At the ML-r2SCAN+rVV10 with HSE06 band edges level, the loellingite FeAs2(010)/orthorhombic P2O5(100) heterojunction shows a valence offset (film less substrate) of 5.21 eV.
According to ML-HSE06+SOC, In0.1875Al0.3125Ga0.5As/AlAs0.3125P0.6875 on InP(001) (remark: this method failed a lab check) has a hole barrier from the first layer into the second of 0.46 eV.
According to an ML model of the study of a defect (r2SCAN, against HSE06's band edges, with one trapped carrier's self-interaction removed), a hydrogen interstitial defect in BaSn3O4 (P-62c) (remark: further charges may be stable) has a defect's formation energy in mid-gap, under the growth that favours it of 1.35 eV.
According to ML-r2SCAN+rVV10, Fm-3m Al(110) on R-3m Ge4As2Te7(0001) (remark: this method failed a lab check) has a work of separation of 0.61 J/m².
At the ML-r2SCAN meta-GGA level, BaSrPt4Ge2 (P-6m2) shows a plasma frequency of 5.45 eV.
According to ML-r2SCAN with HSE06's shift, amorphous As32S60Se8 (remark: a learned potential made the glass; this method failed a lab check) has an estimated Tauc gap of 2.04 eV.
According to ML-r2SCAN meta-GGA, the (01-12) surface of CaSn(SO4)3 (R3c) has an ionization potential of 8.26 eV.
According to ML-r2SCAN+rVV10, the Hf(0001)/Li3PO4(110) interface (remark: this method failed a lab check) has a work of separation of 0.85 J/m².
According to ML-r2SCAN+U, Tl4WF7 (C2) (temperature: 300 K) has an isotopically pure lattice thermal conductivity of 0.48 W/(m K).
According to ML-r2SCAN meta-GGA, Tl2Si3Sn2P2O14 (I212121) has an estimated band gap of 4.03 eV.
According to ML-r2SCAN+rVV10, the Mo(110)/LiYF4(112) interface (remark: this method failed a lab check) has a work of separation of 0.69 J/m².
At the ML-r2SCAN+rVV10 with HSE06 band edges level, the cubic TiNiSn(110)/cubic ZnSe(110) heterojunction shows a valence offset (film less substrate) of 1.37 eV.